Machine-learning estimates, not calculations

{"compound": "Os(101̄0) covered by Ta₅Ge₃(110)", "method": "ML-predicted r2SCAN+rVV10", "ideal work of separation (W_sep) [J/m^2]": 5.5}
{"compound": "YIr₂(111) covered by HfIr₃(111)", "method": "ML-predicted r2SCAN+rVV10", "ideal work of separation (W_sep) [J/m^2]": 4.9}
{"compound": "Cd₂GeAs₄(100) covered by Pt₂B(0001)", "method": "ML-predicted r2SCAN+rVV10", "remark": "this method failed a lab check: work of separation", "ideal work of separation (W_sep) [J/m^2]": 1.7}
{"compound": "Sc(0001) on rhombohedral MoB2-structured MoB₂(011̄2)", "method": "ML-predicted r2SCAN+rVV10", "remark": "this method has passed no lab check, and failed one on pairs that react", "separation work [J/m^2]": 4.2}